Within ML-r2SCAN, tetragonal Ag2Co3Ga3PtTa24 in P-4m2, No. 115 is found to have a shear-wave speed cs of 2.43 km s⁻¹.

Within ML-r2SCAN, SrMgSn in P-62m is found to have a shear-wave speed cs of 2.75 km s⁻¹.

Within ML-r2SCAN, orthorhombic AgIn4PdSr2 in Amm2, No. 38 is found to have a shear-wave speed cs of 1.89 km s⁻¹.

KSr2(CN2)F3 in Fd-3m was studied in ML-r2SCAN, where its shear-wave speed cs equals 2.45 km s⁻¹.

Within ML-r2SCAN, tetragonal MgNTi in P4/mmm, No. 123 is found to have a shear-wave speed cs of 4.98 km s⁻¹.

tetragonal Ge3InLaMgTl2 in P4/nmm, No. 129 was studied in ML-r2SCAN, where its shear-wave speed cs equals 1.52 km s⁻¹.

Within ML-r2SCAN, tetragonal LaPb2Rh2 in P4/nmm, No. 129 is found to have a shear-wave speed cs of 1.36 km s⁻¹.

Within ML-r2SCAN, Gd2OSF2 in R-3m is found to have a shear-wave speed cs of 2.87 km s⁻¹.

Within ML-r2SCAN, Cs3Pu3IrRu2O18 in P-43m is found to have a shear-wave speed cs of 2.43 km s⁻¹.

Within ML-r2SCAN, trigonal In2O6W in P-31m, No. 162 is found to have a shear-wave speed cs of 3.31 km s⁻¹.

orthorhombic GePt2V in Cmcm, No. 63 was studied in ML-r2SCAN, where its shear-wave speed cs equals 2.22 km s⁻¹.

AlRh2CS2 in R3m was studied in ML-r2SCAN, where its shear-wave speed cs equals 2.86 km s⁻¹.

tetragonal CsCu6Ga2 in P4/mmm, No. 123 was studied in ML-r2SCAN, where its shear-wave speed cs equals 1.70 km s⁻¹.

Within ML-r2SCAN, orthorhombic Al18B6Cr6Er3Ta2Y in Pmm2, No. 25 is found to have a shear-wave speed cs of 4.28 km s⁻¹.

monoclinic Li6Rh7Sc4 in P2, No. 3 was studied in ML-r2SCAN, where its shear-wave speed cs equals 2.56 km s⁻¹.

Within ML-r2SCAN, hexagonal Ba9Hg5Pb7Rh7Sn3 in P-6m2, No. 187 is found to have a shear-wave speed cs of 1.43 km s⁻¹.